Rough figures, taken from calculations and perturbed at random

Compound & Space group & Case & Theory & Remark & (4+/3+) thermodynamic transition level above the valence band edge [eV] \\
\hline
monoclinic HfO2 & P21/c & Ca on Hf's site next to N on O's site & approximate hybrid DFT (HSE06) & the host may rearrange around Ca_Hf–N_O(+4); Ca_Hf–N_O(+4) may not be converged & 0.22 \\